Learned estimates of DFT results:

When CdFeP8Au7N22 in C2/m is calculated with ML-r²SCAN, the direction-averaged coefficient of linear thermal expansion (CLTE) at 300 K is 4.8 ×10⁻⁶ K⁻¹.
When Mg9B24Pd2Au in P3m1 is calculated with ML-r2SCAN, quasi-harmonic to first order, the mean linear thermal expansion coefficient at 300 K from r2SCAN is 8.4 ×10⁻⁶ K⁻¹.
We ran ML-r²SCAN on UFe2P2 in I4/mmm and found that its direction-averaged coefficient of linear thermal expansion (CLTE) at 300 K is 10.5 ×10⁻⁶ K⁻¹.
We ran ML-r2SCAN+U on indium antimonate (InSbO4) in I41md and found that its direction-averaged coefficient of linear thermal expansion (CLTE) at 300 K is 3.9 ×10⁻⁶ K⁻¹.
When Y6Mg8Ti3Hg4B12 in P2/m is calculated with ML-r²SCAN, the direction-averaged coefficient of linear thermal expansion (CLTE) at 300 K is 11.1 ×10⁻⁶ K⁻¹.
When Zr3Ir in Pm-3m is calculated with ML-r²SCAN, the direction-averaged coefficient of linear thermal expansion (CLTE) at 300 K is 8.0 ×10⁻⁶ K⁻¹.
We ran ML-r²SCAN on BaSi7Ni12Rh2 in P-42m and found that its direction-averaged coefficient of linear thermal expansion (CLTE) at 300 K is 10.7 ×10⁻⁶ K⁻¹.
We ran ML-r2SCAN+rVV10, quasi-harmonic to first order on CuGeGaTe in R3m and found that its mean linear thermal expansion coefficient at 300 K from r2SCAN is 8.0 ×10⁻⁶ K⁻¹.
When Pt2Pd3Si in Fd-3m is calculated with ML-r²SCAN, the direction-averaged coefficient of linear thermal expansion (CLTE) at 300 K is 10.6 ×10⁻⁶ K⁻¹.
We ran ML-r²SCAN on Co7Ge in Pm-3 and found that its direction-averaged coefficient of linear thermal expansion (CLTE) at 300 K is 13.3 ×10⁻⁶ K⁻¹.
When barium tetraborate (BaB4O7) in C2/c is calculated with ML-r²SCAN, the direction-averaged coefficient of linear thermal expansion (CLTE) at 300 K is 5.9 ×10⁻⁶ K⁻¹.
When NaYSe2 in R-3m is calculated with ML-r2SCAN, quasi-harmonic to first order, the mean linear thermal expansion coefficient at 300 K from r2SCAN is 17.7 ×10⁻⁶ K⁻¹.
We ran ML-r2SCAN, quasi-harmonic to first order on YbTaN2 in P-3c1 and found that its mean linear thermal expansion coefficient at 300 K from r2SCAN is 6.8 ×10⁻⁶ K⁻¹.
When Y8Al7CrO24 in P21212 is calculated with ML-r²SCAN, the direction-averaged coefficient of linear thermal expansion (CLTE) at 300 K is 7.1 ×10⁻⁶ K⁻¹.
When Sr2Ca3P4 in P21/c is calculated with ML-r2SCAN, quasi-harmonic to first order, the mean linear thermal expansion coefficient at 300 K from r2SCAN is 13.5 ×10⁻⁶ K⁻¹.
We ran ML-r2SCAN, quasi-harmonic to first order on Pr3Al2Ge3B2 in Cmmm and found that its mean linear thermal expansion coefficient at 300 K from r2SCAN is 11.9 ×10⁻⁶ K⁻¹.